This document contains no calculations or measurements, only machine-learned estimates of what each named method would give. Some random noise has been added.

System: an overlayer of Pt(111) on B-terminated TiB2(0001) with 0.33 ML of boron at the buried interface (remark: not checked against measurements); functional: ML-r²SCAN; work of adhesion (energy per area to part the interface into relaxed surfaces, leaving the impurity where the energy is lower): 3.0 J m⁻².
The ML-r²SCAN number for the relaxed work of adhesion of the Rh(001)/B-terminated NbB2(0001) interface with 6.0 atoms of hydrogen per square nanometre (remark: not checked against measurements) is about 3.6 J m⁻².
The predicted relaxed interfacial work of separation for the interface between Fe(110) and Co-terminated CoSi(111) containing nitrogen impurities at 6.0e14 cm⁻² (remark: not checked against measurements), using ML-r²SCAN, is about 2.8 J m⁻².
Modelling the Ta(110)/ZrN(001) interface after the addition of hydrogen at 5.7 atoms per nm² (remark: not checked against measurements) with ML-r²SCAN, one finds that the relaxed separation work is 1.87 J m⁻².
Based on ML-r²SCAN, the work of adhesion (energy per area to part the interface into relaxed surfaces, leaving the impurity where the energy is lower) for NiAl(110)/CoSi2(111) with 10.2 atoms of sulfur per square nanometre between film and substrate (remark: not checked against measurements) is estimated at 0.81 J m⁻².
Applied to a layer of Ni(111) on a substrate of WO3(010) with 4.5e14 atoms/cm² of zirconium sandwiched between them (remark: not checked against measurements), ML-r²SCAN gives the relaxed adhesion energy (work per area to split the interface, minimized over which surface keeps the impurity) as about 1.8 J m⁻².
Property: work of separation (relaxed separated slabs minus the joined interface, per unit area, with the impurity on its preferred side); system: the TiN(001)/WSi2(001) interface after the addition of 9.7e14 atoms/cm² of oxygen (remark: not checked against measurements); ML-r²SCAN value: about 1.2 J m⁻².
The entry for Cu3Au(111) bonded to Co-terminated CoSi(111) with an amount of sulfur equivalent to 0.25 ML in between (remark: this method has passed no lab check, and failed one on pairs that react) records the ML-r2SCAN+rVV10 interfacial work of separation (both surfaces relaxed, impurity retained by the one that binds it more strongly) as about 1.46 J m⁻².
This section concerns Cr(110) in contact with KCl(110) across an interface containing an amount of boron equivalent to 0.56 ML (remark: this method failed a lab check: a work of adhesion's change between two substrates), whose relaxed film-substrate work of separation in ML-r2SCAN+rVV10 is 0.7 J m⁻².
Checked the ML-r2SCAN+rVV10 interfacial work of separation (both surfaces relaxed, impurity retained by the one that binds it more strongly) for Ti(0001) on AlF3(10-10) with fluorine at 4.2 atoms per nm² where the two meet (remark: this method failed a lab check: a work of adhesion's change between two substrates) and got 1.41 J m⁻².
